| compound | space group | method | interband contribution to ε_2 at 1.25 eV |
|---|---|---|---|
| Sr₂La₄Ga₆Ge₃Ir₃Pd₆ | P2/m, monoclinic | ML-r2SCAN | 22.9 |
| SrCo₂Si₂ | I4/mmm, tetragonal | ML-r2SCAN | 19.2 |
| SSn3 | P63/mmc | ML-r2SCAN | 24.2 |
| Ba₂Zn₆Al | C2/m, monoclinic | ML-r2SCAN | 32.8 |
| Y₇Co₂Se₂ | Imm2, orthorhombic | ML-r2SCAN | 23.2 |
| AgCu7 | Fm-3m | ML-r2SCAN | 1.21 |
| Mo₃Co₈ | C2/m, monoclinic | ML-r2SCAN | 49.6 |
| Rh₈Al | I4/mmm, tetragonal | ML-r2SCAN | 61 |
| Sn₄Mg₃S | Cmmm, orthorhombic | ML-r2SCAN+rVV10 | 22.9 |
| Sr₂Au₃Si₄Zn | P4̄m2, tetragonal | ML-r2SCAN | 16.1 |
| Ca2IrInC | P4/mmm | ML-r2SCAN | 23.4 |
| Y4Al3RuW2 | P4/mmm | ML-r2SCAN | 28.4 |